Estimates, from a fitted model

# ML-estimated melting temperature [K]; ML-estimated thermal conductivity k [W/(cm K)]; ML-estimated bulk modulus [gigapascals]; ML-estimated formation enthalpy [eV/atom]
K0.35Cs0.65Cl | 888 0.0094 17.3 -2.28
KInSO | 1246 0.0283 44.2 -1.47
ScO (Fm-3m) | 2779 0.407 179 -3.18
Ag2MgGeS4 (Pmn2_1, orthorhombic) | 1172 0.0063 58 -0.65
K4Ag12S13 | 831 0.0335 35.2 -0.41
Na5Tl2 | 569 0.227 15.7 -0.11
SCl4 | 254 0.0133 7.4 -0.30
Li2HgCl4 | 620 0.0075 26.6 -1.54
C2IF3 | 296 0.0202 7.8 -0.93